# Properties predicted by machine learning for materials that may not exist

Calculations on Ca2BiS (R-3m) with ML-r²SCAN+rVV10 yield an imaginary part of the dielectric constant at a wavelength of 633 nm of 3.7. Calculations on W4Sn2V5Al3Nb12 (I4/mmm) with ML-DFT (r2SCAN) yield a Debye temperature TD of 356 K. Calculations on YCsTe2 (R-3m) (at a temperature of 300 K) with ML-r²SCAN+rVV10 yield a median heat-carrier lifetime of 10.8 ps. With ML-DFT (r2SCAN), we obtain for Be2CdS3 (Cc) (at a temperature of 300 K) a lattice thermal conductivity κl in the c direction of 9.7 W m-1 K-1.